Machine-learning estimates, not calculations

According to ML-DFT-HSE06, a Sn–Ti defect pair (SnAl–TiAl) in w-AlN has an association energy (Sn_Al^1+ + Ti_Al^0 → (Sn_Al-Ti_Al)^1+, positive means attraction) of 0.1 eV.
According to ML-predicted DFT-HSE06, interstitial Hf (Hf_i) diffusion in zinc-blende CdTe (F-43m, No. 216) (charge state +4) has a migration barrier of 1.64 eV.
According to ML-DFT-HSE06, a Ca–N defect pair (Ca_Zn–N_i) in zincite (ZnO) has an association energy (Ca_Zn^0 + N_i^2+ → (Ca_Zn-N_i)^2+, positive means attraction) of 0.28 eV.
At the ML-DFT-HSE06 level, F on O's site next to Si on Zr's site in HfZrO4 (Pc) (an ordered alloy) shows an association energy (neutral pair from neutral constituents, positive means attraction) of 0.71 eV.
According to ML-estimated DFT-HSE06, Ga on Ge's site next to P on O's site in α-quartz GeO2 (P3121) has an association energy (Ga_Ge^1- + P_O^1- → (Ga_Ge-P_O)^2-, positive means attraction) of -0.53 eV.
At the estimated DFT-HSE06 level, a Mg–N defect pair (Mg_Si–N_i) in 4H-SiC (P63mc, No. 186) shows an association energy (Mg_Si^1- + N_i^1+ → (Mg_Si-N_i)^0, positive means attraction) of 2.12 eV.
According to ML-DFT-HSE06, an Y–Ni defect pair (Y_Ga–Ni_i) in wurtzite GaN (P63mc, No. 186) has an association energy (neutral pair from neutral constituents, positive means attraction) of 0.21 eV.
At the surrogate DFT-HSE06 level, a B–Ga defect pair (BBe–GaBe) in bromellite (BeO) shows an association energy (B_Be^4- + Ga_Be^1- → (B_Be-Ga_Be)^5-, positive means attraction) of -0.11 eV.
According to ML-estimated DFT-HSE06, a Co–Mn defect pair (Co_i–Mn_i) in diamond cubic Si (remark: shallow levels aren't counted) has a (2+/1+) double donor level above the valence band of 0.56 eV.
According to ML-predicted DFT-HSE06, Li on W's site next to Mo on W's site in 2H-WSe2 (P63/mmc) (remark: shallow levels aren't counted) has a (3-/4-) transition level above the valence band of 1.38 eV.
At the estimated DFT-HSE06 level, interstitial Ge (Ge_i) diffusion in orthorhombic YF3 (Pnma, No. 62) (charge state +4) shows a migration barrier of 2 eV.
At the ML-predicted DFT-HSE06 level, As on In's site next to Sn on In's site in zinc-blende InP (F-43m) (remark: shallow levels aren't counted) shows a (3+/2+) triple donor level above the valence band of 0.31 eV.
At the estimated DFT-HSE06 level, a C–F defect pair (C_Zr–F_i) in baddeleyite (ZrO2) (remark: shallow levels aren't counted) shows a (1+/0) donor level above the valence band of 0.86 eV.
At the ML-estimated DFT-HSE06 level, a Cu–N defect pair (Cu_Hf–N_i) in monoclinic HfO2 shows an association energy (E_F = E_v + E_g/2, positive means attraction) of 1.62 eV.
According to estimated DFT-HSE06, a C–Ni defect pair (C_O–Ni_i) in bixbyite Y2O3 has an association energy (C_O^1+ + Ni_i^1+ → (C_O-Ni_i)^2+, positive means attraction) of 1.33 eV.
At the ML-DFT-HSE06 level, Br on C's site next to O on C's site in C (Fd-3m) (remark: shallow levels aren't counted) shows a (3+/2+) triple donor level above the valence band of 0.62 eV.
At the estimated DFT-HSE06 level, a Se–F defect pair (Se_O–F_i) in monoclinic Ga2O3 (remark: shallow levels aren't counted) shows a (4+/3+) transition level above the valence band of 0.24 eV.
According to ML-predicted DFT-HSE06, a Zr–Ni defect pair (Zr_Mg–Ni_i) in rock-salt MgO (remark: shallow levels aren't counted) has a (2+/1+) double donor level above the valence band of 4.57 eV.
According to ML-predicted DFT-HSE06, a Hf–Mn defect pair (HfIn–MnIn) in bixbyite In2O3 (Ia-3, No. 206) (remark: shallow levels aren't counted) has a (3+/2+) triple donor level below the conduction band of 2.43 eV.
According to surrogate DFT-r2SCAN, interstitial Se (Se_i) diffusion in bulk 2H-WS2 (P63/mmc, No. 194) (charge state +2) has a migration barrier of 1.05 eV.
At the ML-estimated DFT-r2SCAN level, W migration by the vacancy mechanism in TiC (Fm-3m) (rock-salt, on C's site, paired with a vacancy of C) shows a migration barrier of 4.55 eV.
At the surrogate DFT-HSE06 level, a Nb–Sb defect pair (NbMo–SbMo) in 2H-MoS2 shows an association energy (neutral pair from neutral constituents, positive means attraction) of -0.18 eV.
At the surrogate DFT-HSE06 level, Ga on Si's site next to interstitial H in β-Si3N4 (P63/m) shows an association energy (Ga_Si^1- + H_i^1- → (Ga_Si-H_i)^2-, positive means attraction) of -0.46 eV.
At the estimated DFT-HSE06 level, a Lu–Zr defect pair (LuAl–ZrAl) in sapphire (Al2O3) (remark: shallow levels aren't counted) shows a (0/1-) acceptor level above the valence band of 6.93 eV.
According to ML-estimated DFT-HSE06, La on Si's site next to Ta on Si's site in HfSiO4 (I41/amd) (remark: shallow levels aren't counted) has a (1-/2-) double acceptor level above the valence band of 6.13 eV.
At the ML-estimated DFT-r2SCAN level, interstitial Si (Si_i) diffusion in rhombohedral LiTaO3 (R3c, No. 161) (charge state 0) shows a migration barrier of 1.06 eV.
According to ML-predicted DFT-HSE06, Zn on Ga's site next to interstitial N in zinc-blende GaAs (F-43m) has an association energy (Zn_Ga^1- + N_i^1- → (Zn_Ga-N_i)^2-, positive means attraction) of -0.29 eV.
At the surrogate DFT-HSE06 level, an Al–Te defect pair (AlZn–TeSe) in zinc-blende ZnSe (F-43m, No. 216) shows an association energy (Al_Zn^1+ + Te_Se^0 → (Al_Zn-Te_Se)^1+, positive means attraction) of 0.1 eV.
At the ML-estimated DFT-HSE06 level, a Ga–vacancy defect pair (GaAs–VAs) in zinc-blende AlAs shows an association energy (n-type limit, E_F = E_c, positive means attraction) of -0.14 eV.
At the ML-DFT-HSE06 level, interstitial Si (Si_i) diffusion in fluorite-type CaF2 (Fm-3m, No. 225) (charge state 0) shows a migration barrier of 0.89 eV.
At the ML-DFT-r2SCAN level, Ge migration by the vacancy mechanism in ZnTe (F-43m) (zinc-blende, on Zn's site, paired with a vacancy of Zn, charge -2) shows a migration barrier of 1.62 eV.
According to ML-estimated DFT-r2SCAN, interstitial vanadium diffusion in bixbyite Sc2O3 (Ia-3, No. 206) (charge state +3) has a migration barrier of 1.91 eV.